Output of a DFT surrogate for possibly hypothetical materials:

compound & space group & method & static k value \\
\hline
double perovskite Ba$_{2}$DyNbO$_{6}$ & - & ML-r²SCAN & 50.5 \\
KNpO3 & R-3c & ML-r²SCANh & 16.7 \\
BeMnTi(PO4)3 & Cc & ML-r²SCAN+U and HSE06 & 9.0 \\
La$_{3}$InSe$_{6}$ & Cmc2$_{1}$ & ML-r²SCAN and r²SCAN+rVV10 & 13.9 \\
Ba$_{3}$InUIrO$_{9}$ & P6$_{3}$mc & ML-r²SCAN and HSE06 & 18.1 \\
benitoite-type KCdP$_{3}$O$_{9}$ & - & ML-r²SCAN & 5.41 \\
VH$_{3}$C$_{2}$O$_{2}$Cl$_{2}$ & P$\bar{1}$ & ML-r²SCAN+rVV10 and HSE06 & 4.50 \\
C$_{6}$H$_{4}$CuN$_{6}$O$_{4}$ & C2/m & ML-r²SCAN and r²SCAN+rVV10 & 4.68 \\
BaSiSc$_{2}$Se$_{6}$ & P2$_{1}$/m & ML-r²SCAN & 15.5 \\
Gd$_{3}$GaO$_{6}$ & Cmc2$_{1}$ & ML-r²SCAN & 14.6 \\
CrSO$_{4}$·5H$_{2}$O & P$\bar{1}$ & ML-r²SCAN+U, with PBEsol+U's ε∞ & 5.76 \\
Ba$_{4}$Ge$_{3}$O$_{10}$ & P4/mmm & ML-r²SCAN & 22.2 \\
W$_{3}$Te$_{2}$S$_{12}$ & P1 & ML-r²SCAN and r²SCAN+rVV10 & 9.9 \\
Sr$_{2}$AlSbO$_{5}$ & Pca2$_{1}$ & ML-r²SCANh & 11.0 \\
C$_{5}$H$_{4}$NO$_{3}$PSn & P2$_{1}$/c & ML-r²SCAN & 6.01 \\
Ca$_{2}$CrTaO$_{6}$ & I4/m & ML-r²SCAN+U and HSE06 & 21.9 \\
ZnRh2O4 & Fd-3m & ML-r²SCAN & 10.4 \\
Sr$_{2}$GaOsO$_{6}$ & P2$_{1}$/c & ML-r²SCAN+U and HSE06 & 20.1 \\
KTiIO6 & P312 & ML-HSE & 9.5 \\
C$_{20}$H$_{34}$N$_{4}$O$_{8}$ & P$\bar{1}$ & ML-r²SCAN & 4.06 \\
BaAg2Se2 & P-3m1 & ML-r²SCAN and r²SCAN+rVV10 & 13.6 \\
Li$_{6}$Mn$_{4}$TeF$_{12}$ & I$\bar{4}$3m & ML-r²SCAN+U and HSE06 & 6.6 \\
RbCrV$_{2}$O$_{7}$ & P2$_{1}$/c & ML-r²SCAN+U, with HSE06's ε∞ & 9.5 \\
MnAlSi & I4mm & ML-r²SCAN & 41.6 \\
LaPrIn2O6 & Pmn21 & ML-r²SCAN+rVV10 & 21.3 \\
Ba2BiScO6 & P21/c & ML-r²SCAN & 25.4 \\
Cs3C2Br & Cm & ML-r²SCAN and r²SCAN+rVV10 & 6.7 \\
Ag$_{2}$NiAlF$_{7}$ weberite & - & ML-r²SCAN+U and HSE06 & 8.0 \\
Ni3MoW2O12 & Cmmm & ML-r²SCAN, with HSE06's ε∞ & 22.2 \\
Ba$_{3}$GeS$_{5}$ & P3$_{1}$21 & ML-r²SCAN and r²SCAN+rVV10 & 12.0 \\
Ba$_{4}$Ca$_{2}$Zn$_{3}$W$_{3}$N$_{12}$ & P$\bar{1}$ & ML-r²SCAN & 15.4 \\
Ba$_{2}$AcVO$_{6}$ & R$\bar{3}$ & ML-r²SCAN & 60.9 \\